film of fcc Cu(111) on orthorhombic BiInO3(100) / ML-r²SCAN+rVV10 (remark: this method failed a lab check) / work of separation W_sep: 1.31 J m-2
film of fcc Pt(111) on cubic AlSb(110) / ML-r²SCAN+rVV10 (remark: this method failed a lab check) / work of separation W_sep: 2.90 J m-2
film of fcc Pt(110) on cubic Cs2PbCl6(100) / ML-r²SCAN+rVV10 (remark: this method failed a lab check) / work of separation W_sep: 0.64 J m-2
film of rhombohedral NiS(11-20) on tetragonal TiSb2(101) / ML-r²SCAN+rVV10 (remark: this method failed a lab check) / work of separation W_sep: 1.55 J m-2
film of MAX-phase Ti2AlN(0001) on rhombohedral TlSbTe2(10-14), coincidence cell 3 / ML-r²SCAN+rVV10 (remark: this method failed a lab check) / work of separation W_sep: 2.97 J m-2
film of cubic NbO(100) on tetragonal TlSe(110) / ML-r²SCAN+rVV10 (remark: this method failed a lab check) / work of separation W_sep: 2.28 J m-2
film of hexagonal AlN(11-20) on rhombohedral LaAlO3(01-12) / ML-r²SCAN+rVV10 (remark: this method failed a lab check) / work of separation W_sep: 2.04 J m-2
film of cubic KMgF3(100) on rhombohedral PdCoO2(0001) / ML-r²SCAN+rVV10 (remark: this method failed a lab check) / work of separation W_sep: 1.40 J m-2
I-43d Th3P4(110) on R-3m LaSb5O12(10-14) / ML-r²SCAN+rVV10 (remark: this method failed a lab check) / work of separation W_sep: 2.41 J m-2
P63/mmc Ti2GaC(0001) on Cmc21 Si2N2O(100) / ML-r²SCAN+rVV10 (remark: this method failed a lab check) / work of separation W_sep: 4.52 J m-2
film of orthorhombic Ta3N5(001) on rhombohedral Te4O9(0001) / ML-r²SCAN+rVV10 (remark: this method failed a lab check) / work of separation W_sep: 0.96 J m-2
I41/amd ScVO4(101) on P42/mnm FeF2(001) / ML-r²SCAN+rVV10 (remark: this method failed a lab check) / work of separation W_sep: 1.23 J m-2
film of body-centered tetragonal In(110) on tetragonal Sr4As2O(101), coincidence cell 2 / ML-r²SCAN+rVV10 (remark: this method failed a lab check) / work of separation W_sep: 1.06 J m-2
Pm-3m NdCd(100) on R32 Ni3Se2(10-11) / ML-r²SCAN+rVV10 (remark: this method failed a lab check) / work of separation W_sep: 2.75 J m-2
Pnma FeB(210) on Pnma PtSi(100) / ML-r²SCAN+rVV10 (remark: this method failed a lab check) / work of separation W_sep: 3.03 J m-2
film of cubic ZnSe2(100) on anti-Ruddlesden–Popper Ca4Bi2O(001), coincidence cell 2 / ML-r²SCAN+rVV10 (remark: this method failed a lab check) / work of separation W_sep: 0.70 J m-2
film of tetragonal CuAl2(211) on cubic InP(100) / ML-r²SCAN+rVV10 (remark: this method failed a lab check) / work of separation W_sep: 1.81 J m-2
film of NaCl-type TbTe(100) on orthorhombic BaPd(010) / ML-r²SCAN+rVV10 (remark: this method failed a lab check) / work of separation W_sep: 0.77 J m-2
film of tetragonal Nb4N5(100) on rhombohedral NaErS2(0001) / ML-r²SCAN+rVV10 (remark: this method failed a lab check) / work of separation W_sep: 0.72 J m-2
P-6m2 MoP(10-10) on C2/m NbSb2(20-1) / ML-r²SCAN+rVV10 (remark: this method failed a lab check) / work of separation W_sep: 1.55 J m-2
film of AlB2-type YbSi2(11-21) on hexagonal LaCu2(0001) / ML-r²SCAN+rVV10 (remark: this method failed a lab check) / work of separation W_sep: 2.53 J m-2
film of cubic Laves phase NdPt2(111) on hexagonal InN(11-20) / ML-r²SCAN+rVV10 (remark: this method failed a lab check) / work of separation W_sep: 2.71 J m-2
film of spinel Mg2GeO4(111) on orthorhombic Sb2Se3(100) / ML-r²SCAN+rVV10 (remark: this method failed a lab check) / work of separation W_sep: 1.00 J m-2
film of cubic ZrN(100) on orthorhombic BaSiO3(001) / ML-r²SCAN+rVV10 (remark: this method failed a lab check) / work of separation W_sep: 0.74 J m-2
film of cubic MgTe2(110) on orthorhombic PdS2(001) / ML-r²SCAN+rVV10 (remark: this method failed a lab check) / work of separation W_sep: 0.32 J m-2
film of monoclinic Nb2O5(100) on cubic TiPtGe(110), coincidence cell 2 / ML-r²SCAN+rVV10 (remark: this method failed a lab check) / work of separation W_sep: 1.83 J m-2
film of trigonal BaZnO2(01-12) on tetragonal LiOH(001) / ML-r²SCAN+rVV10 (remark: this method failed a lab check) / work of separation W_sep: 0.70 J m-2
film of tetragonal Bi2O2Te(103) on tetragonal CuGaSe2(110) / ML-r²SCAN+rVV10 (remark: this method failed a lab check) / work of separation W_sep: 0.58 J m-2
film of tetragonal BaSrTi2O6(100) [perovskite (110)] on cubic BN(100), coincidence cell 2 / ML-r²SCAN+rVV10 (remark: this method failed a lab check) / work of separation W_sep: 2.96 J m-2
film of body-centered tetragonal In(101) on hexagonal MoSe2(0001) / ML-r²SCAN+rVV10 (remark: this method failed a lab check) / work of separation W_sep: 0.43 J m-2
Fm-3m RbCl(110) on Fm-3m CaO(100), fit 2 / ML-r²SCAN+rVV10 (remark: this method failed a lab check) / work of separation W_sep: 0.28 J m-2
film of trigonal TiSe2(0001) on orthorhombic CoAsS(010) / ML-r²SCAN+rVV10 (remark: this method failed a lab check) / work of separation W_sep: 0.41 J m-2